Surrogate-model predictions

When the CaBr2(010)/TcP3(100) interface is calculated with estimated r²SCAN+rVV10, the work of separation is 0.4 J/m².